Predictions of a model fitted to DFT for known or invented materials

We ran ML-r²SCAN+rVV10 on Ni(001) on CdF2(110) (fluorite structure) (remark: this method failed a lab check) and found that its Young–Dupré contact angle is 120 degrees.
When Bi(0001) deposited on Pd₂Si(112̄1) is calculated with ML-r²SCAN+rVV10 (remark: this method failed a lab check), the Young–Dupré contact angle is 0 degrees.
When TiAl(101) deposited on YF₃(010) is calculated with ML-r²SCAN+rVV10 (remark: this method failed a lab check), the Young–Dupré contact angle is 136 degrees.
When In(101) deposited on TaC(001) is calculated with ML-r²SCAN+rVV10 (remark: this method failed a lab check), the Young–Dupré contact angle is 0 degrees.